formula	space group	case	theory	CBM effective mass [m_e]
tristrontium aluminate	P2_1/c, No. 14	carriers: electrons	ML-HSE06 with spin-orbit coupling where it matters, over all directions	0.44